| formula | symmetry | method | remark | result |
|---|---|---|---|---|
| Na2Mn2Te3 | P2/c | ML-r2SCAN and HSE06 | - | electronic permittivity 5.49 |
| Hf3O2Ge3 (312) | Cmcm | ML-r²SCAN | - | work function 3.97 eV |
| crystalline TiBa electrode on a-ZrO2, interfacial oxygen 2 nm⁻² | - | ML-r²SCAN | a learned potential made the glass | unrelaxed work of separation 3.54 J/m² |
| amorphous titanium hafnium aluminum lutetium oxide (Ti0.42Hf0.36Al0.11Lu0.11O1.89) | - | ML-r2SCAN+rVV10 | a learned potential made the glass | Young's modulus 133 GPa |